{"formula": "Cs₂KTlO₃(2 0 1̄) surface", "sg": "#12", "xc": "ML-r²SCAN", "E_vac − E_VBM [eV]": 2.9}